Sb (0001)/MgCO3 (10−14) by ML-r²SCAN+rVV10 with HSE06 band edges -> electron barrier 2.97 eV
Y4HfIr5 (103) in P4/mmm by ML-DFT-r2SCAN -> surface energy 1.66 J/m²
Zr2NiAsP in P63/mmc, (11-20) surface by ML-DFT-r2SCAN -> work function 3.93 eV
Bi(0001) on Ti-ended Ti2SnC(0001) (211 MAX structure) by ML-r²SCAN+rVV10 (remark: this method failed a lab check) -> work of separation 1.96 J/m²
MgTi2N3 (10-10) in P63/mcm by ML-DFT-r2SCAN -> work function 3.21 eV
Ca3La3Sb2RuRh in Imm2 by ML-r²SCAN+rVV10 -> energy of formation -0.81 eV per atom
Ti15Sn8SiO48 in C2 by ML-DFT-HSE06 -> predicted band gap 3.81 eV
InP/AlSb on InAs(001) by ML-HSE06 + SOC (remark: this method failed a lab check) -> hole barrier from the first layer into the second -0.51 eV
Si4SnGe3O14 in C2/c by ML-DFT-r2SCAN -> electronic permittivity by r2SCAN 3.05
NiPd6Sb in Fm-3m by ML-DFT-r2SCAN -> bulk modulus 172 GPa
Ta3Ru8Al5 (001) in I4/mmm by ML-DFT-r2SCAN -> work function 4.02 eV
Y3Zn8Cu2Rh4 in P-3m1 by ML-DFT-r2SCAN -> predicted band gap 0.00 eV
ZnIn2Ga6 (11-1) in P2/m by ML-DFT-r2SCAN -> work function 4.10 eV
Rb30Sr3Ca2Cl40 in P1 by ML-r²SCAN+rVV10 -> hole mass 16.2 m_e
Ti3Pd5 on ZnO(000-1) by ML-r²SCAN with HSE06 band edges (remark: this method failed a lab check) -> electron barrier 0.22 eV
Mn2V2O7 (20-1) in C2/m, from the bulk band edges by ML-r²SCAN+U -> ionization potential 6.69 eV
SrZr0.75Ge0.25O3/NaTa0.25Sb0.75O3 interface, strained to NdGaO3 (001) by an ML model of a dielectric-dependent hybrid + SOC (remark: this method failed a lab check) -> electron barrier from the first layer into the second -2.09 eV
HfO2-La2O3-SiO2-Al2O3 glass (molar ratio 76.4:10.7:11.2:1.7) by ML-r²SCAN+rVV10 (remark: a learned potential made the glass) -> Young's modulus 122 GPa
BiRu on amorphous SiO2 by ML-DFT-r2SCAN (remark: a learned potential made the glass) -> unrelaxed work of separation 0.04 J/m²
V6WCo (314) in I4/mmm by ML-DFT-r2SCAN -> work function 3.96 eV
Ti3Ga5 in Pmma by ML-DFT-r2SCAN -> shear modulus 75 GPa
YNi2O4 in C2/c by ML-r²SCAN+U -> predicted band gap 0.82 eV
SnSi2O6 in C2/c by ML-DFT-r2SCAN (remark: without LO-TO splitting) -> top optical phonon 1112 cm⁻¹
Ca2Hf2Mg3CdGeO12 in I-4 by ML-DFT-HSE06 -> predicted band gap 5.02 eV
AgZnAl4 in C2/m by ML-DFT-r2SCAN -> predicted band gap 0.00 eV
Au(111) on BaSO4(100) (baryte structure) by ML-r²SCAN+rVV10 (remark: this method failed a lab check) -> work of separation 0.40 J/m²
orthorhombic BiInO3 (100)/monoclinic Pd5B2 (11-1) interface by ML-r²SCAN+rVV10 (remark: this method failed a lab check) -> work of separation 1.83 J/m²
Cd5Fe6O14 in Cmc21 by ML-DFT-r2SCAN -> shear modulus 30.7 GPa
a-Ti0.53Ta0.47O2.235 by ML-r²SCAN+rVV10 (remark: a learned potential made the glass) -> density 5.96 g/cm³
Cs8ZrZn2Te9Se4S in Pm by ML-DD-r²SCANH with spin-orbit coupling -> predicted band gap 2.13 eV
hexagonal Cr2AlC (0001) on top of cubic CaO (100) by ML-r²SCAN+rVV10 with HSE06 band edges (remark: this method failed a lab check) -> electron barrier 1.71 eV
Pt (111)/Li2SiO3 (100) by ML-r²SCAN+rVV10 with HSE06 band edges -> electron barrier 4.50 eV